# Surrogate-model predictions for known or invented materials

Within ML-r²SCAN+rVV10, a R-3m CuGaO2(01-12)/Pca2_1 ZrO2(110) junction is found to have an interface dipole potential step ΔV of 1.15 eV.
a F-43m InP(110)/P-3m1 Ag2BaS2(0001) junction was studied in ML-r²SCAN+rVV10, where its interface dipole potential step ΔV equals 0.43 eV.
Within ML-r²SCAN+rVV10, a F-43m AlP(110)/P6_3/mmc BN(0001) junction is found to have an interface dipole potential step ΔV of 0.18 eV.
Within ML-r²SCAN+rVV10, I4/mmm Bi2O2Se(103) on Cmcm Ta3N5(001) is found to have an interface dipole potential step ΔV of -0.03 eV.
Within ML-r²SCAN+rVV10, a P6_3mc CdBr2(0001) [4H polytype]/P-3m1 SrMg2As2(0001) junction, fit 2 is found to have an interface dipole potential step ΔV of -0.10 eV.
a F-43m BP(110)/P2_1 HfZrO4(001) [ferroelectric hafnia (100)] junction was studied in ML-r²SCAN+rVV10, where its interface dipole potential step ΔV equals 0.99 eV.
a R-3m NaScO2(0001)/F-43m GaP(110) junction was studied in ML-r²SCAN+rVV10, where its interface dipole potential step ΔV equals -1.84 eV.
P-62m CaP(10-10) on Pnnm OsSb2(101) was studied in ML-r²SCAN+rVV10, where its interface dipole potential step ΔV equals -1.81 eV.